Machine-learning estimates, not calculations

Compound & Space group & Case & Method & Remark & Result \\
\hline
wurtzite ZnO & - & complex of a C_O substitution and chlorine at an oxygen site & ML-HSE06 & - & complex binding energy for total charge +1 0.23 eV \\
4H-SiC & - & nearest-neighbor pair of a beryllium interstitial and hydrogen at a carbon site & surrogate HSE06 & shallow levels aren't counted & +1/0 thermodynamic level (from VBM) 1.44 eV \\
alpha-quartz SiO2 & - & single O interstitial as a nearest neighbour of the C_i defect & estimated HSE06 & - & pair binding energy at total charge +2 1.98 eV \\
BN & F-43m & complex of a Cl_N substitution and Mg at a B site & ML-estimated HSE06 & shallow levels aren't counted & transition level above valence band (+1/-1) 5.55 eV \\
diamond-cubic Ge & Fd-3m & O_Ge-Sn_Ge complex & estimated HSE06 & - & binding energy evaluated at mid-gap 0.65 eV \\
HfO2 & Pca21 & S on O's site next to Sr on Hf's site & ML-HSE06 & shallow levels aren't counted & +2/0 level below the conduction band minimum 4.15 eV \\
β-Si3N4 & - & Ge_Si-N_i complex & ML-estimated HSE06 & - & binding energy of the pair in charge state -1 0.03 eV \\
α-Al2O3 & - & nearest-neighbour configuration of a single W atom replacing Al and a single Hf atom replacing Al & estimated HSE06 & shallow levels aren't counted & CBM-referenced depth of ε(+4/+3) 6.19 eV \\
HfZrO4 & Pc & manganese atom occupying a hafnium site next to an O_i interstitial, an ordered alloy & estimated HSE06 & - & binding energy associated with Mn_Hf(0) + O_i(+2) → Mn_Hf–O_i(+2) 0.54 eV \\
monoclinic ZrO2 & - & La_Zr-Sn_Zr pair & ML-predicted HSE06 & - & pair binding energy at total charge +1 0.48 eV \\
ZnSe & - & Ti_Zn bound to a nearest-neighbour Zn vacancy in charge state -1, zinc-blende & estimated r2SCAN & - & kinetic barrier to long-range diffusion 1.56 eV \\
wurtzite AlN & - & nearest-neighbor pair of Zn in place of one Al atom and Si replacing an Al atom & ML-predicted HSE06 & - & binding energy for E_F pinned at mid-gap 0.64 eV \\
MgO & Fm-3m & migration of interstitial Sb, rock-salt, charge +1 & ML-estimated r2SCAN & - & migration enthalpy 0.84 eV \\
diamond & - & Au_C-Co_i pair & ML-HSE06 & - & binding energy when E_F lies at the valence band's top 1.09 eV \\
diamond cubic Si & - & first-neighbour pair formed by the Mn_i defect and the Li interstitial & ML-estimated HSE06 & - & neutral binding energy 0.49 eV \\
bixbyite In2O3 & - & Sn on In's site next to interstitial N & ML-HSE06 & - & binding energy associated with Sn_In(+1) + N_i(-1) → Sn_In–N_i(0) 0.64 eV \\
hexagonal GaN & - & hafnium substituting for gallium paired with a vacancy on the gallium site & estimated HSE06 & shallow levels aren't counted & transition level for +1/0 relative to the VBM 0.79 eV \\
WSe2 & P63/mmc & interstitial B atoms, q = -1, bulk 2H & ML-estimated r2SCAN & - & long-range migration barrier 1.33 eV \\
crystalline InGaZnO4, with Ga and Zn ordered in rows & - & vacancy on the Ga sublattice adjacent to a vacancy on the Ga sublattice & ML-predicted HSE06 & - & binding energy (positive if they attract) (between neutral defects) 1.19 eV \\
monoclinic Ga2O3 & - & C_O-Mo_Ga complex & estimated HSE06 & shallow levels aren't counted & transition level above valence band (+7/+6) 0.72 eV \\
bulk 2H-MoS2 & - & La on Mo's site next to interstitial H & ML-predicted HSE06 & - & complex binding energy, La_Mo(-1) + H_i(+1) → La_Mo–H_i(0) 0.89 eV \\
AlAs & F-43m & mobile interstitial P in charge state +1, zinc-blende & ML-r2SCAN & - & migration barrier 0.86 eV \\